Estimates for ideal, clean interfaces

ML-r2SCAN+rVV10 predicts that Pnma Ir3Si4(100) on I4/mmm Sr3Ti2O7(001) (remark: this method failed a lab check: work of separation) has a work of separation per unit area of 1.22 J/m^2.

ML-r2SCAN+rVV10 gives SrMg₂Sb₂(0001)/lutetium nitride (100) a work of separation per unit area of 0.87 J/m^2.

ML-r2SCAN+rVV10 gives Nb₅N₆(0001)/niobium diselenide (0001) a work of separation per unit area of 2.16 J/m^2.

ML-r2SCAN+rVV10 predicts that Pnma SrRuO3(010) on Amm2 BaTiO3(100) (remark: this method failed a lab check: work of separation) has a work of separation per unit area of 3.01 J/m^2.

ML-r2SCAN+rVV10 gives Fm-3m Rh2P(100) on I4/mmm Ba2HfS4(001) (remark: this method failed a lab check: work of separation) a work of separation per unit area of 1.68 J/m^2.

ML-r2SCAN+rVV10 predicts that CaZn₂As₂(0001)/thulium oxysulfide (0001) has a work of separation per unit area of 0.9 J/m^2.

ML-r2SCAN+rVV10 gives Fm-3m Rh2P(110) on R-3m YOF(0001) (remark: this method failed a lab check: work of separation) a work of separation per unit area of 0.39 J/m^2.

ML-r2SCAN+rVV10 predicts that indium bismuthide (001)/LiGa(100) has a work of separation per unit area of 0.9 J/m^2.

ML-r2SCAN+rVV10 predicts that the strontium(001)/rock salt-type tantalum carbide (001) interface (remark: this method has passed no lab check, and failed one on pairs that react) has an interface separation energy of 1.38 J/m^2.

ML-r2SCAN+rVV10 predicts that barium antimonate (10-12)/CsS(101) has a work of separation per unit area of 0.62 J/m^2.

ML-r2SCAN+rVV10 gives P63/mcm Ti5Si3(0001) on C2/m NbSb2(10-1) a work of separation per unit area of 2.34 J/m^2.

ML-r2SCAN+rVV10 gives Cu(111) on Mo2C(111) (ζ-Fe2N structure) (remark: this method has passed no lab check, and failed one on pairs that react) an interface separation energy of 3.09 J/m^2.

ML-r2SCAN+rVV10 predicts that Nb₃Al₂C(110)/hexagonal cobalt(10-10) has a work of separation per unit area of 3.63 J/m^2.

ML-r2SCAN+rVV10 predicts that diplatinum silicide (100)/lead chlorofluoride (001) (remark: this method failed a lab check: work of separation) has a work of separation per unit area of 0.45 J/m^2.

ML-r2SCAN+rVV10 gives indium fluoride (01-12)/magnesium niobate (100) a work of separation per unit area of 1.02 J/m^2.

ML-r2SCAN+rVV10 gives barium hexafluorogermanate (01-12)/tetragonal barium titanate (110) a work of separation per unit area of 0.85 J/m^2.